Properties predicted by machine learning for known or invented materials (not calculations)

[ML-DFT-r2SCAN] amorphous Ti69Si31 oxide (remark: a learned potential made the glass): static dielectric constant = 15
[ML-DFT-r2SCAN] Ru3Sb/a-Al2O3 interface, with 4.5 O/nm² at the interface (remark: a learned potential made the glass; this method failed a lab check): effective work function = 5.3 eV